* RbPHSe3 [C2/m, #12]: ML-r2SCAN+rVV10 predicted bandgap energy 1.4 eV
* ZnMgB4(11-24) [P6/mmm, #191]: ML-r2SCAN+rVV10 γ_surf 2.1 J/m²
* Sc3Cu2CsSe6 [C2/m, #12]: ML-r2SCAN+rVV10 effective mass (holes) 0.6 m_0
* BiNi2Sc2Sb [Pm, #6]: ML-HSE predicted bandgap energy 0.3 eV